ML-r2SCAN gives Ge3La2Pt4Sc (P-4m2, no. 115) an ε_2 at 1.5 eV excluding the intraband (Drude) term of 15.6.
ML-r2SCAN predicts that Au6GeSi2 (Amm2, no. 38) has an ε_2 at 1.5 eV excluding the intraband (Drude) term of 31.1.